Q: What does ML-HSE06 hybrid DFT give for the (100) surface of YOI in P4/nmm (from the bulk band edges)?
A: The ionization energy is 5.9 eV.

Q: What does ML-r2SCAN meta-GGA give for AlPdNiYb in F-43m?
A: The estimated band gap is 0.0 eV.

Task: estimate the ML-HSE06 + spin-orbit coupling result for the interface of In0.5625Al0.4375As0.4375P0.5625 with In0.4375Ga0.5625As0.4375P0.5625, coherently strained to (001)-oriented GaAs (remark: this method failed a lab check).
Answer: electron barrier from the first layer into the second -0.3 eV

Q: What does ML-r2SCAN meta-GGA give for the CoSc2Si2 (001) surface in C2/m?
A: The work function is 3.6 eV.

Q: What does ML-r2SCAN meta-GGA give for Pb2Rh2Os2IrIn in Fm-3m?
A: The phonon-limited resistivity at 300 K is 34 μΩ cm.

Task: estimate the ML-HSE06 hybrid DFT result for Dy4FeCoO9 in R-3.
Answer: electronic permittivity 4.5

Q: What does ML-HSE06 + spin-orbit coupling give for the interface of ZnS0.375Te0.625 with ZnTe, coherently strained to (001)-oriented GaSb (remark: this method failed a lab check)?
A: The hole barrier from the first layer into the second is -0.1 eV.

Task: estimate the ML-r2SCAN+rVV10 with HSE06 band edges result for P63/mmc GaSe(0001) on a R-3m Bi2Te2S(0001) substrate.
Answer: valence offset (film less substrate) -0.1 eV

Task: estimate the ML-HSE06 + spin-orbit coupling result for the interface of In0.25Ga0.75Sb with InAs, coherently strained to (001)-oriented In0.75Al0.25As (remark: this method failed a lab check).
Answer: electron barrier from the first layer into the second -0.9 eV

Task: estimate the ML-r2SCAN+rVV10 result for a P42/mnm MoO2(001)/Pnma GdAlO3(001) junction (remark: this method failed a lab check).
Answer: work of separation 2.3 J/m²

Task: estimate the ML-r2SCAN meta-GGA result for rankinite (Ca3Si2O7).
Answer: electronic permittivity 2.8

Task: estimate the ML-r2SCAN+rVV10 result for the CoAl(110)/Ti-terminated PbTiO3(100) interface (remark: this method failed a lab check).
Answer: work of separation 1.5 J/m²

Task: estimate the ML-r2SCAN meta-GGA result for Ir2Mo in Pnma.
Answer: phonon-limited resistivity at 300 K 19 μΩ cm

Task: estimate the ML-r2SCAN meta-GGA result for InAl4Ni in F-43m.
Answer: energy of formation -0.1 eV/atom

Task: estimate the ML-r2SCAN meta-GGA result for a-ZrO2 with an AlMg metal gate (remark: a learned potential made the glass; this method failed a lab check).
Answer: effective work function 3.5 eV

Q: What does ML-r2SCAN meta-GGA give for non-crystalline Hf-Sr-O-N (cation ratio Hf:Sr = 81:19, N/(N+O) = 0.33) (remark: a learned potential made the glass)?
A: The static dielectric constant is 20.

Q: What does ML-r2SCAN+rVV10 give for Hg2SeS in P3m1?
A: The bulk modulus is 56 GPa.

Task: estimate the ML-r2SCAN meta-GGA result for the RuTa11Ge24 (130) surface in C2.
Answer: surface energy 1.4 J/m2

Q: What does ML-r2SCAN meta-GGA give for a-HfO2 with a crystalline OsC metal gate, interfacial oxygen 7 nm⁻² (remark: a learned potential made the glass; this method failed a lab check)?
A: The effective work function is 4.8 eV.

Task: estimate the ML-HSE06 hybrid DFT result for CrSi3Os6Rh2 in Cm.
Answer: estimated band gap 0.0 eV

Task: estimate the ML-DFT-LDA result for a neutral Ti vacancy in TiMoRe2 in Fm-3m (Ti-rich).
Answer: defect formation energy 4.6 eV

Q: What does ML-r2SCAN+rVV10 give for SnPbH2Cl8 in C2/m (temperature: 300 K)?
A: The isotopically pure lattice thermal conductivity is 0.6 W/(m K).

Task: estimate the ML-r2SCAN meta-GGA result for Ag in dilute solid solution in body-centered cubic Ta.
Answer: heat of solution from its element 1.0 eV

Task: estimate the ML-r2SCAN+rVV10 with HSE06 band edges result for Pnma Ca2GeO4(101) on a R-3m Bi2Te2Se(0001) substrate.
Answer: valence offset (film less substrate) -1.0 eV

Task: estimate the ML-r2SCAN meta-GGA result for Ga3ScO6 in R3.
Answer: static permittivity 16

Task: estimate the ML-r2SCAN meta-GGA result for Ca8Lu6Sb2MoRh2 in I4mm.
Answer: phonon-limited resistivity at 300 K 71 μΩ cm

Task: estimate the ML-r2SCAN with HSE06's shift result for amorphous Zr46Hf30Al13Si11 oxynitride with 36% N (remark: a learned potential made the glass; this method failed a lab check).
Answer: estimated Tauc gap 3.5 eV

Q: What does ML-r2SCAN meta-GGA give for a neutral La monovacancy (VLa) in In2PdLa in Cmcm (lanthanum chemical potential at its upper limit)?
A: The defect formation energy is 2.9 eV.

Task: estimate the ML-r2SCAN+D3 result for non-crystalline Ge–Sb–Te–S (12 at.% Ge, 5 at.% Sb, 22 at.% Te and 61 at.% S) (remark: a learned potential made the glass).
Answer: formation energy -0.1 eV/atom

Q: What does an ML model of a learned potential give for amorphous Ti77Mn23 oxynitride with 34% N?
A: The density is 4.5 g/cm³.

Q: What does ML-r2SCAN meta-GGA give for Mo21Ti2B6 in Fm-3m?
A: The plasma frequency is 3.5 eV.

Task: estimate the ML-r2SCAN meta-GGA result for TaW3 in Immm.
Answer: phonon-limited resistivity at 300 K 5 μΩ cm